| Compound | Space group | Case | Theory | Remark | Result |
|---|---|---|---|---|---|
| hexagonal BN(0001) on top of tetragonal TlInSe2(100) | - | - | ML-r2SCAN+rVV10 with HSE06 band edges | - | valence offset (film less substrate) -1.0 eV |
| Nb2AlC on CdS(10-10) | - | - | ML-r2SCAN with HSE06 band edges | this method failed a lab check | electron barrier 0.1 eV |
| Sr2AgSbO6 | I4/m | - | ML-r²SCAN | - | hole mass 2.9 m_e |
| Fm-3m VH2(111) on P42/mnm GeO2(110) | - | - | ML-r2SCAN+rVV10 | this method failed a lab check | work of separation 1.1 J/m² |
| amorphous La30Si12.3O34.1N23.7 | - | - | ML-r2SCAN+rVV10 | a learned potential made the glass | formation energy -2.7 eV/atom |
| amorphous Al52Ni33Mg15 oxide | - | - | ML-r²SCAN | a learned potential made the glass | static dielectric constant 10 |
| Fe2Ni2Ga | C2/m | - | ML-r²SCAN | - | plasma frequency 5.8 eV |
| Y3IrAu2Zn3 | P-62m | - | ML-PBEsol | - | phonon-limited resistivity at 300 K 47 μΩ cm |
| YScI2O8 | Pnma | vacancy on the Sc sublattice (V_Sc) | ML-HSE06 | further charges may be stable | transition level above valence band (+1/0) 1.2 eV |
| amorphous Ta23.1Ge3.6Al3.3O70 | - | - | ML-r2SCAN+rVV10 | a learned potential made the glass | formation energy -2.9 eV/atom |
| Y3Si6Ag3Ge2S21 | P-1 | (100) surface | ML-r2SCAN+rVV10 | - | ionization energy 6.0 eV |
| ordered W0.5Mo0.5S2 | P-3m1 | Nb substitutional on W (Nb_W) | ML-r2SCAN+rVV10 with HSE06 band edges | further charges may be stable | transition level above valence band (0/-1) 0.1 eV |
| amorphous SiO2/HfO2 interface modified by an oxide layer of 75 at.% Ac and 25 at.% In on a cation basis | - | - | ML-r²SCAN | a learned potential made the glass; this method failed a lab check; the HfO2 is largely crystalline | threshold shift -0.55 V |
| Ti7V8BO28 | P1 | - | ML-r2SCAN+U | - | estimated band gap 0.7 eV |
| La6Zn23P | Fm-3m | La and Zn on each other's sites, charge: 0 | ML-r²SCAN | - | energy to exchange two nearby atoms 3.0 eV |
| NaF | P63/mmc | (10-12) surface, from the bulk band edges | ML-HSE06 | - | ionization energy 8.6 eV |
| (10-10)-oriented Sb4N2Te3 surface | P-3m1 | - | ML-r2SCAN+D4 | - | ionization energy 4.6 eV |
| foordite SnNb2O6(100) on top of orthorhombic BiTaO4(010) | - | - | ML-r2SCAN+rVV10 with HSE06 band edges | - | valence offset (film less substrate) 1.3 eV |
| Y2Sc6PoTe4S3 | P3m1 | - | ML-r²SCAN | - | phonon-limited resistivity at 300 K 82 μΩ cm |
| Fe(110) deposited on HfN(110) (rock salt structure) | - | - | ML-r2SCAN+rVV10 | this method failed a lab check | work of separation 3.9 J/m² |
| RbCsTe2 | Pbam | - | ML-r2SCAN+rVV10 | - | shear modulus 9 GPa |
| AgScS2 | R-3m | - | ML-r²SCAN | - | static dielectric constant 17 |
| Cs3GaTe4Se9 | Pmn21 | - | ML-r²SCAN | - | estimated band gap 1.2 eV |
| Ge5Si | C2221 | - | ML-r²SCAN | - | bulk modulus 74 GPa |
| PdCu4CoSn6 | Pmmm | (112) surface | ML-r²SCAN | - | surface energy 0.9 J/m² |
| Cu3Au(111) deposited on HfO2(−111) (baddeleyite structure) | - | - | ML-r2SCAN+rVV10 with HSE06 band edges | - | electron barrier 2.1 eV |
| amorphous Sb50As23S21Te6 | - | - | ML-r2SCAN+rVV10 | a learned potential made the glass | Young's modulus 28 GPa |
| Sr2Y3AlSe6S2 | Cccm | - | ML-r²SCAN | without LO-TO splitting | highest zone-center phonon 439 cm⁻¹ |
| Sb2Ni3Ge5 | Ibam | - | ML-r²SCAN | - | plasma frequency 3.7 eV |
| FeCu2Ge2TeO8 | P1 | - | ML-r2SCAN+U and HSE06 | - | electronic permittivity 4.0 |
| amorphous iron-silicon-boron (87 at.% Fe, 5 at.% Si and 8 at.% B) | - | - | ML-r²SCAN | a learned potential made the glass | density 7.4 g/cm³ |
| CaVO2 | Pmmn | - | ML-r2SCAN+U | - | shear modulus 90 GPa |